{"formula": "CaCrZr2N4", "sg": "Fm-3m, cubic", "xc": "ML-DFT-r2SCAN", "plasma frequency ω_p [eV]": 3.4}
{"formula": "La2PtZn5", "sg": "Cmcm, orthorhombic", "xc": "ML-DFT-r2SCAN", "plasma frequency ω_p [eV]": 3.1}